Output of a DFT surrogate for possibly hypothetical materials (not first-principles results)

Calculations on YLu3In8Ni4Ge4 (Imm2) with ML-r2SCAN meta-GGA yield a Drude plasma energy ħΩ_p of 2.96 eV.
Calculations on Ca5Ir2S2 (Cmce) with ML-r2SCAN+rVV10 yield a Drude plasma energy ħΩ_p of 1.47 eV.
Calculations on Ta2Ni2Pt (I4/mmm) with ML-r2SCAN meta-GGA yield a Drude plasma energy ħΩ_p of 4.59 eV.
Calculations on HfSiO (P4/mmm) with ML-r2SCAN meta-GGA yield a Drude plasma energy ħΩ_p of 4.71 eV.
Calculations on Sr3Mg7Ge2 (R-3m) with ML-r2SCAN meta-GGA yield a Drude plasma energy ħΩ_p of 3.34 eV.
With ML-r2SCAN meta-GGA, we obtain for Sr4PdPt (R3m) a Drude plasma energy ħΩ_p of 2.15 eV.
Calculations on La3SbI3 (I4132) with ML-r2SCAN+rVV10 yield a Drude plasma energy ħΩ_p of 2.01 eV.
Calculations on La2RuSn2 (C2/m) with ML-r2SCAN meta-GGA yield a Drude plasma energy ħΩ_p of 1.86 eV.
With ML-r2SCAN meta-GGA, we obtain for Sc2Pd2Ag3 (P1) a Drude plasma energy ħΩ_p of 3.69 eV.
Calculations on Y2FePd3Ga4 (P-4m2) with ML-r2SCAN meta-GGA yield a Drude plasma energy ħΩ_p of 3.20 eV.
Calculations on CaCoSn (P-62m) with ML-r2SCAN meta-GGA yield a Drude plasma energy ħΩ_p of 1.89 eV.
Calculations on Ca2AgGa (P21/m) with ML-r2SCAN meta-GGA yield a Drude plasma energy ħΩ_p of 3.21 eV.
Calculations on Sr2LaZn (I4/mmm) with ML-r2SCAN meta-GGA yield a Drude plasma energy ħΩ_p of 2.23 eV.
With ML-r2SCAN meta-GGA, we obtain for Ta2V4Pt3C3 (C2/c) a Drude plasma energy ħΩ_p of 3.04 eV.
Calculations on CsUGe2Mo2C9 (C2/m) with ML-r2SCAN meta-GGA yield a Drude plasma energy ħΩ_p of 1.82 eV.
With ML-r2SCAN meta-GGA, we obtain for Sc4PdRuAl2 (R-3m) a Drude plasma energy ħΩ_p of 3.46 eV.